Estimates from a network trained on simulations for materials that may not exist (not first-principles results).

Compound & Symmetry & Theory & Vibrational Helmholtz free energy at 50 K [meV atom⁻¹] \\
\hline
YCr$_2$MoO$_6$ & R3 & ML-DFT (r2SCAN) & 69 \\
NaCuHf2Se5 & Cmcm & ML-r²SCAN+rVV10 & 24 \\
magnesium chloride & I$\bar{4}$2d & ML-r²SCAN+rVV10 & 35 \\
FeCu$_6$Ni$_6$Ge$_4$ & P6/mmm & ML-DFT (r2SCAN) & 32 \\
Ba$_2$Ca$_4$Ni$_3$O$_9$ & P$\bar{1}$ & ML-DFT (r2SCAN) & 52 \\
Li$_6$MoN$_4$ & P4$_2$/nmc & ML-DFT (r2SCAN) & 83 \\
tantalum pentoxide & C2/m & ML-DFT (r2SCAN) & 69 \\
Cs2Ho2S7 & P-1 & ML-DFT (r2SCAN) & 31 \\
RbH2AsO4 & R3c & ML-DFT (r2SCAN) & 123 \\
Cs$_4$VS$_5$ & C2/m & ML-DFT (r2SCAN) & 26 \\
Ca2YNbO6 & I4/m & ML-DFT (r2SCAN) & 59 \\
CaSe$_2$ & C2/c & ML-r²SCAN+rVV10 & 25 \\